Sr3Fe3CoAuO10 (001) surface (P1) by ML-r2SCAN+rVV10 → ionisation energy 4.59 eV